Approximate values: calculated results with some random noise added.

The entry for amorphous Ga0.6Hf0.4O1.7 on GaN (remark: a learned potential made the glass; this method failed a lab check: barrier for electrons) records the approximate r2SCAN with hybrid band edges electron barrier height as 0.90 eV.
Approximate HSE06 puts the segregation energy from bulk GaAs for Sb_As at the Al$_{0.5}$Ga$_{0.5}$As/GaAs(001) interface (sheet concentration of 1.56×10¹⁴ atoms/cm²) at about 0.02 eV.
For the In$_{0.4375}$Ga$_{0.5625}$As/In$_{0.625}$Al$_{0.375}$As interface, pseudomorphic on InP(001), the approximate HSE06 + SOC conduction band offset of In$_{0.625}$Al$_{0.375}$As with respect to In$_{0.4375}$Ga$_{0.5625}$As is about -0.10 eV.
Next is boron incorporated on the magnesium sublattice next to sodium incorporated on the magnesium sublattice in periclase (magnesium oxide), where approximate PBE0 puts the E$_{b}$ for $\mathrm{B_{Mg}}^{0}$ + $\mathrm{Na_{Mg}}^{-}$ ⇌ ($\mathrm{B_{Mg}}$-$\mathrm{Na_{Mg}}$)$^{-}$ (> 0 is attractive) at 0.04 eV.
Checked the approximate HSE06 + SOC valence band offset of AlAs$_{0.125}$Sb$_{0.875}$ with respect to In$_{0.125}$Al$_{0.8125}$Ga$_{0.0625}$As for the AlAs$_{0.125}$Sb$_{0.875}$/In$_{0.125}$Al$_{0.8125}$Ga$_{0.0625}$As interface, pseudomorphic on InP(001) and got 0.62 eV.
